Estimates, from a fitted model

Columns: ML-estimated heat conductivity [W m⁻¹ K⁻¹]; ML-estimated volume per atom [Å^3]
ZnCoSb = 18.7 17.10
OsBi2 [Pnnm] = 3.09 24.3
cubic AgGa5S8 [Fd-3m] = 2.41 20.6
cubic Ba12Be17O29 [F-43m] = 4.19 13.28
MnAsSe3 = 3.41 23.8
HoDy2H3O4 = 2.80 11.40
YPdP = 3.08 18.02
NaAu(ClO3)4 = 1.48 15.04
Cs0.9Tl0.1Ag2I3 = 0.145 39.2
K0.98Zr0.02 = 76 74.3
Hf2As3Ni4 = 3.22 14.21
YbMg2As2 = 3.57 23.1
CuP3 = 6.4 17.54
Al0.9Ga0.1N = 27.7 10.56
K3VSe4 = 0.87 31.2
Na5RbGe2S7 = 0.99 24.6
RbNb2AgSO9 = 1.10 14.76
CeSSbSe2 = 0.61 26.2
Cd8Sn3Ge = 22.6 24.6
Zn2AsCl = 2.38 23.0
TiTe3 (titanium tritelluride) = 6.7 26.4
CsMg2Cl5 = 1.01 27.2
Ca4PdO6 [R-3c] = 2.38 12.67
Ca0.864Mn0.03Al2Cd2.016Fe0.09Si3O12 = 3.52 10.46